In place of calculations or measurements, all entries below give a machine-learned model's estimate of what the named method would yield. Some random noise has been added.

The surrogate r2SCAN+rVV10 work of adhesion (energy per area to part the interface into relaxed surfaces, leaving the impurity where the energy is lower) for the interface between Sb(0001) and Ni2Si(100) (Co2Si structure) containing Ti at 1.62 monolayer coverage (remark: this method has passed no lab check, and failed one on pairs that react) is 2.6 J/m².
If surrogate r2SCAN is used for a single Cu interstitial at an interface site in the YIn3/Ge(111) stack (remark: an idealized interface), the resulting segregation energy (final minus initial energy as the dopant leaves the semiconductor interior for the best interface site) is -0.9 eV.
Next is a single Re atom replacing Ge directly beside a single Ta atom replacing Si in SiGe (F-43m), where surrogate HSE06 puts the neutral binding energy (referenced to the two isolated neutral defects, positive if pairing is favoured) at about 2.4 eV.
For Bi at a site normally held by Si placed at the TiSe-on-Si(001) interface (remark: an idealized interface), we find the surrogate r2SCAN interface segregation energy (referenced to the dopant inside the semiconductor, negative if the best interface site attracts it) to be -1.43 eV.
The entry for germanium with the Sb_Ge substitutional defect sitting right next to the Be_Ge substitutional defect records the surrogate HSE06 neutral binding energy (referenced to the two isolated neutral defects, positive if pairing is favoured) as 1.3 eV.
The best-site segregation energy (interface minus semiconductor interior) for the Ge_Si substitutional defect at the buried interface of Mo3Si (A15)-covered Si(110) (remark: an idealized interface), according to surrogate r2SCAN, is 0.2 eV.
The interfacial work of separation (both surfaces relaxed, impurity retained by the one that binds it more strongly) that surrogate r2SCAN assigns to the Nb(110)-on-HfSi2(111) (C49 structure) interface carrying N at 1 monolayer coverage (remark: not checked against measurements) is about 0.8 J/m2.
System: In(101) deposited over B at 9.7 atoms per nm² on Mn5Si3-type Ti5Si3(10-10) (remark: not checked against measurements); functional: surrogate r2SCAN; interfacial work of separation (both surfaces relaxed, impurity retained by the one that binds it more strongly): 1.14 J/m².
Result for the Ru/Si(111) heterointerface hosting an interstitial Pt atom (remark: an idealized interface), surrogate r2SCAN level, interfacial segregation energy: about -1.3 eV.
Note on the Se-on-O substitution with As on the O sublattice as its nearest neighbour in quartz-type GeO2: binding energy (cost of moving the two defects far apart, all species neutral) with surrogate HSE06 is about 0.74 eV.
According to surrogate r2SCAN+rVV10, the relaxed film-substrate work of separation for rock salt-type TaC(110) covered first with a sheet density of 1.1e15 F atoms per cm² and then with Cr(110) (remark: this method has passed no lab check, and failed one on pairs that react) equals 1.4 J/m2.
Estimated complex binding energy (sum of the two neutral formation energies minus that of the neutral pair) for the first-neighbour pair formed by As substituting for O and Br occupying one O site in In2O3 (Ia-3) (surrogate HSE06): 1.0 eV.
Using surrogate HSE06, we find that the pair dissociation energy (energy needed to split the neutral pair into isolated neutral defects) for the nearest-neighbour configuration of As occupying one S site and the Al_i defect in bulk 2H-WS2 is about 1.9 eV.
